The numbers that follow are not calculations or measurements: all are machine-learned estimates of what the specified method would give. Some random noise has been added.

Applied to the PtGe/Si (111) heterointerface hosting a substitutional gallium atom (remark: an idealized interface), ML-predicted DFT-r2SCAN gives the best-site segregation energy (interface minus semiconductor interior) as -0.56 eV.
Next is Bi on Si (111) with magnesium on the Si sublattice at the interface (remark: an idealized interface), where ML-predicted DFT-r2SCAN puts the segregation energy (dopant energy at the best interface site minus that inside the semiconductor) at -1.8 eV.
For the interface segregation energy (referenced to the dopant inside the semiconductor, negative if the best interface site attracts it) for the Ti_i defect in the interfacial region of V4As3/Si (111) (remark: an idealized interface), the ML-predicted DFT-r2SCAN value is -1.54 eV.
Result for the nickel interstitial at the junction of amorphous Sc0.6La0.4O1.5 and Si (001) (remark: an idealized interface; a learned potential made the glass), ML-predicted DFT-r2SCAN level, segregation energy per dopant atom: -0.1 eV.
The predicted dopant segregation energy (best interface site relative to the semiconductor interior, negative if the interface is preferred) for the NbAl3/Si (001) interface with oxygen at an interstitial site (remark: an idealized interface), using ML-predicted DFT-r2SCAN, is -0.8 eV.
ML-predicted DFT-r2SCAN segregation energy (final minus initial energy as the dopant leaves the semiconductor interior for the best interface site) for the YGe/Si (111) heterointerface hosting an extra zinc atom between lattice sites (remark: an idealized interface): about -1.38 eV.
The short answer is that the ML-predicted DFT-r2SCAN dopant segregation energy (best interface site relative to the semiconductor interior, negative if the interface is preferred) for PdGa on Si (001) with an interstitial titanium atom at the interface (remark: an idealized interface) is about -1.7 eV.
For YGa6 on SiGe (110) with the gold interstitial at the interface (remark: an idealized interface), the ML-predicted DFT-r2SCAN interfacial dopant segregation energy is about -2.7 eV.
The ML-predicted DFT-r2SCAN data give the segregation energy (minimum dopant energy over interface sites minus its energy within the semiconductor) for a single tantalum interstitial at the interface of Er3Si5 (AlB2 type with ordered vacancies) on Si (110) (remark: an idealized interface) as -3.01 eV.
According to ML-predicted DFT-r2SCAN, the dopant segregation energy (best interface site relative to the semiconductor interior, negative if the interface is preferred) for zinc on the Si sublattice at the boundary between Si (001) and a film of VIr (remark: an idealized interface) equals -2.1 eV.
